# Learned estimates of DFT results for materials that may not exist (not calculations)

Fm-3m RbBr(110) on Pca21 HfO2(110) / ML-r2SCAN+rVV10 (remark: this method failed a lab check) / work of separation: 0.68 J/m2
Cmce P(010) on Pnma LaYO3(001) / ML-r2SCAN+rVV10 (remark: this method failed a lab check) / work of separation: 0.54 J/m2